Approximate values: calculated results with some random noise added.

The approximate r²SCAN (VASP, relaxed, spin orbit: False) prediction for the segregation energy from the bulk of Sb substituting for Ge in plane 2 (site 3, 1 Ge and 3 Si neighbors) at the a-Ti₀.₅₀(Si,Ge)0.50/Si₀.₅Ge₀.₅ interface, sample 11 is -0.8 eV.
For amorphous Hf2Lu2O7 on 4H-SiC (remark: a learned potential made the glass; this method failed a lab check: barrier for electrons), we find the approximate r²SCAN with hybrid band edges electron barrier to be about 0.8 eV.
In approximate HSE06+SOC, the hole barrier from the first layer into the second associated with the Zn₀.₈₇₅Mg₀.₁₂₅S₀.₉₃₇₅Te₀.₀₆₂₅/AlP heterojunction on AlP(110) is about -0.3 eV.
Q: What is the approximate r²SCAN+rVV10 with HSE06 band edges electron barrier from the lower sheet into the upper for HgI2 on GeBi2Te4? A: 0.8 eV.
Modelling migration of the iron interstitial in bixbyite scandium sesquioxide (3+ charge state, unpaired electrons: 5) with approximate HSE, one finds that the migration barrier (in all three dimensions) is 1.7 eV.
